Neural-network predictions for possibly hypothetical materials.

Within ML-r2SCAN+rVV10, a stack of two VI₂ monolayers (remark: this method failed a lab check) is found to have a work of separation of 0.206 J/m².

Within ML-r2SCAN+rVV10, a stack of two Hf₃Te₂ monolayers (remark: this method failed a lab check) is found to have a work of separation of 0.459 J/m².

the 1T-Hf₂CS₂ homobilayer was studied in ML-r2SCAN+rVV10 (remark: this method failed a lab check), where its work of separation equals 0.332 J/m².

a stack of two P₂Te₂Se monolayers was studied in ML-r2SCAN+rVV10 (remark: this method failed a lab check), where its work of separation equals 0.330 J/m².

Within ML-r2SCAN+rVV10, a stack of two NbZrTe₃ monolayers (remark: this method failed a lab check) is found to have a work of separation of 0.362 J/m².

Within ML-r2SCAN+rVV10, a stack of two MnI₂ monolayers (remark: this method failed a lab check) is found to have a work of separation of 0.198 J/m².

Within ML-r2SCAN+rVV10, a stack of two ZrTeS monolayers (remark: this method failed a lab check) is found to have a work of separation of 0.283 J/m².

Within ML-r2SCAN+rVV10, a stack of two MnPTe₃ monolayers (remark: this method failed a lab check) is found to have a work of separation of 0.286 J/m².

Within ML-r2SCAN+rVV10, a stack of two ClAsO₄ monolayers (remark: this method failed a lab check) is found to have a work of separation of 0.303 J/m².

Within ML-r2SCAN+rVV10, bilayer NbRhTe4 (remark: this method failed a lab check) is found to have a work of separation of 0.367 J/m².

Within ML-r2SCAN+rVV10, bilayer CrCu2Se4 (remark: this method failed a lab check) is found to have a work of separation of 0.354 J/m².

Within ML-r2SCAN+rVV10, a stack of two TaSe₂ monolayers (remark: this method failed a lab check) is found to have a work of separation of 0.359 J/m².

Within ML-r2SCAN+rVV10, a stack of two CdSeO₃(H₂O) monolayers (remark: this method failed a lab check) is found to have a work of separation of 0.256 J/m².

a stack of two ThS₂ monolayers was studied in ML-r2SCAN+rVV10 (remark: this method failed a lab check), where its work of separation equals 0.353 J/m².

bilayer KC3H3O3 was studied in ML-r2SCAN+rVV10 (remark: this method failed a lab check), where its work of separation equals 0.223 J/m².

a stack of two Mn₂BiTe₂ monolayers was studied in ML-r2SCAN+rVV10 (remark: this method failed a lab check), where its work of separation equals 0.408 J/m².

Within ML-r2SCAN+rVV10, bilayer ThLaTe6 (remark: this method failed a lab check) is found to have a work of separation of 0.364 J/m².

a stack of two AlGeTe₃ monolayers was studied in ML-r2SCAN+rVV10 (remark: this method failed a lab check), where its work of separation equals 0.249 J/m².

a stack of two Li₂MgS₂O₆(H₂O)₂ monolayers was studied in ML-r2SCAN+rVV10 (remark: this method failed a lab check), where its work of separation equals 0.462 J/m².

a stack of two NbTeS monolayers was studied in ML-r2SCAN+rVV10 (remark: this method failed a lab check), where its work of separation equals 0.378 J/m².

bilayer SiH was studied in ML-r2SCAN+rVV10 (remark: this method failed a lab check), where its work of separation equals 0.155 J/m².

Within ML-r2SCAN+rVV10, bilayer MoSb2F12 (remark: this method failed a lab check) is found to have a work of separation of 0.284 J/m².

Within ML-r2SCAN+rVV10, a stack of two GeBi₂S₄ monolayers (remark: this method failed a lab check) is found to have a work of separation of 0.285 J/m².

bilayer Mg2Al2Te5 was studied in ML-r2SCAN+rVV10 (remark: this method failed a lab check), where its work of separation equals 0.227 J/m².